At the ML-r2SCAN+rVV10 level, C6H28As4N2O20Zn4 (P-1) shows a conduction-band density-of-states effective mass of 0.73 m_e.